Output of a DFT surrogate for materials that may not exist (not first-principles results)

Sr6AcSn9Pd12Au3 (I-4) was studied in ML-r²SCAN, where its permittivity at 633 nm (ε2) equals 11.

HfTiAl4Zn2 (P4/mmm, tetragonal) was studied in ML-r²SCAN, where its permittivity at 633 nm (ε2) equals 21.